At the ML-HSE06+D3 level, ZrCl2 [P4/nmm] shows a formation energy of -1.91 eV/atom. At the ML-r²SCAN level, VCrPt2 [P4/mmm] shows a formation energy of -0.53 eV/atom. At the ML-r2SCAN+rVV10 level, TlCrP2Se7 [C2] shows a formation energy of -0.35 eV/atom. According to ML-r2SCAN+U, Li2MnP4O12 [Pnma] has a formation energy of -2.51 eV/atom.